Formula & Space group & Method & Remark & Result \\
\hline
ordered K1.5Rb1.5CdH5 & P-31c, trigonal & ML-r²SCAN shifted to the HSE06 gap & - & refractive index along the c axis at 589 nm 1.7 \\
amorphous Si67Ge17Zn10B6 oxide & - & ML-r²SCAN with HSE06's shift & a learned potential made the glass; this method failed a lab check & refractive index at 633 nm 1.52 \\
Ag2Cl6CsIr & Pmmn, orthorhombic & ML-r²SCAN + spin-orbit coupling & - & k-linear conduction-band spin-splitting coefficient 0.000 eV Å \\
Ba2IrAl3Si4 & P-4m2 & ML-r2SCAN & - & reflectance (λ = 550 nm) 51 % \\
Cs6Rb3Si3Cl14F7 & Amm2 & ML-HSE06 & - & electronic contribution to the polarizability 57 Å³ per formula unit \\
Ag2Fe2O15Si4V2 & C2/c, monoclinic & ML-r²SCAN+U and HSE06 & - & maximum IR mode intensity 3014 km/mol \\
Mg4MnNa5 & P4/mmm, tetragonal & ML-r2SCAN & - & single-crystal elastic constant C11 30 GPa \\
CdCl6CsTl & P312, trigonal & ML-r²SCAN + spin-orbit coupling & - & VB spin splitting 14.2 meV \\
MnPtSbO6 & P1 & ML-r²SCAN+U & - & density of states at the Fermi level 0.055 per eV per atom \\
RaB5O7F3 & Cmc21 & ML-r2SCAN & - & minimum lattice thermal conductivity 1.0 W m⁻¹ K⁻¹ \\
Al2NTm6 & Pm, monoclinic & ML-r2SCAN & - & Poisson ratio (ν) 0.24 \\
AsCu6InNi6Ti5 & Pmmn, orthorhombic & ML-r2SCAN & - & reflectance (λ = 450 nm) 54 % \\